Machine-learning estimates, not calculations

According to surrogate r2SCAN, Cu migration by the interstitial mechanism in ZnS [F-43m] (zinc-blende, charge 0) has a migration barrier of 0.4 eV.
According to estimated r2SCAN, Nb migration by the vacancy mechanism in GeO2 [P42/mnm] (rutile, on Ge's site, paired with a vacancy of Ge, charge -3) has a migration barrier of 3.21 eV.
At the ML-predicted HSE06 level, V_C-mediated Nb_C diffusion in 4H-SiC (q=-1) shows a migration barrier of 4.94 eV.
At the surrogate r2SCAN level, Fe hopping between interstitial positions in rhombohedral LiTaO3 (q=+1) shows a migration barrier of 1.32 eV.
According to ML-HSE06, Ag hopping between interstitial positions in bixbyite In2O3 (q=+2) has a migration barrier of 0.82 eV.
At the ML-r2SCAN level, S hopping between interstitial positions in rhombohedral YOF (q=-2) shows a migration barrier of 1.7 eV.
At the ML-predicted HSE06 level, Se migration by the interstitial mechanism in GaSb [F-43m] (zinc-blende, charge 0) shows a migration barrier of 0.94 eV.
According to ML-predicted r2SCAN, V_O-mediated S_O diffusion in tetragonal SnO (q=+2) has a migration barrier of 1.47 eV.
At the surrogate r2SCAN level, C migration by the vacancy mechanism in Co [P63/mmc] (hcp, on Co's site, paired with a vacancy of Co) shows a migration barrier of 0.92 eV.
At the ML-r2SCAN level, Y migration by the interstitial mechanism in Al2O3 [R-3c] (corundum, charge +1) shows a migration barrier of 2.5 eV.
At the ML-estimated r2SCAN level, W hopping between interstitial positions in rutile SnO2 (q=+2) shows a migration barrier of 1.5 eV.
According to estimated r2SCAN, Ge hopping between interstitial positions in bulk 2H-WS2 (q=+2) has a migration barrier of 1.38 eV.
At the surrogate HSE06 level, As hopping between interstitial positions in diamond-cubic C (q=+3) shows a migration barrier of 4.24 eV.
At the ML-predicted r2SCAN level, Co migration by the interstitial mechanism in LaAlO3 [R-3c] (rhombohedral, charge +1) shows a migration barrier of 2.17 eV.
At the surrogate HSE06 level, Sn migration by the interstitial mechanism in WSe2 [P63/mmc] (bulk 2H, charge +1) shows a migration barrier of 1.35 eV.
At the ML-HSE06 level, Cr hopping between interstitial positions in cuprite Cu2O (q=+3) shows a migration barrier of 0.79 eV.
According to ML-estimated r2SCAN, Ga migration by the interstitial mechanism in ZrO2 [P42/nmc] (tetragonal, charge +3) has a migration barrier of 1.65 eV.
According to ML-estimated HSE06, Cr hopping between interstitial positions in wurtzite GaN (q=+2) has a migration barrier of 1.57 eV.
According to ML-predicted r2SCAN, V_N-mediated Te_N diffusion in orthorhombic Si2N2O (q=0) has a migration barrier of 4.78 eV.
At the surrogate r2SCAN level, Pd migration by the interstitial mechanism in AlN [P63mc] (wurtzite, charge +2) shows a migration barrier of 1.74 eV.
According to surrogate r2SCAN, Ba hopping between interstitial positions in zinc-blende GaP (q=+2) has a migration barrier of 1.38 eV.
According to surrogate r2SCAN, V_O-mediated C_O diffusion in zircon-type ZrSiO4 (q=-2) has a migration barrier of 3.89 eV.
According to estimated r2SCAN, V_O-mediated Cl_O diffusion in wurtzite BeO (q=+3) has a migration barrier of 2.8 eV.
According to surrogate r2SCAN, Na hopping between interstitial positions in bixbyite Y2O3 (q=+1) has a migration barrier of 1.42 eV.
At the ML-HSE06 level, I hopping between interstitial positions in zinc-blende CdTe (q=-1) shows a migration barrier of 0.86 eV.
According to ML-r2SCAN, V_Zn-mediated Re_Zn diffusion in zinc-blende ZnSe (q=0) has a migration barrier of 1.88 eV.
According to ML-predicted r2SCAN, V_Ti-mediated C_Ti diffusion in C54 TiSi2 has a migration barrier of 3.48 eV.
At the surrogate r2SCAN level, V_Zn-mediated Fe_Zn diffusion in wurtzite ZnO (q=-1) shows a migration barrier of 1.11 eV.
At the surrogate r2SCAN level, Te hopping between interstitial positions in rutile TiO2 (q=0) shows a migration barrier of 1.12 eV.
At the ML-r2SCAN level, Ge hopping between interstitial positions in zinc-blende ZnTe (q=+2) shows a migration barrier of 0.9 eV.
At the ML-estimated r2SCAN level, V_N-mediated Si_N diffusion in rock-salt TiN shows a migration barrier of 4 eV.
At the ML-estimated r2SCAN level, H migration by the interstitial mechanism in Pt [Fm-3m] (fcc) shows a migration barrier of 0.61 eV.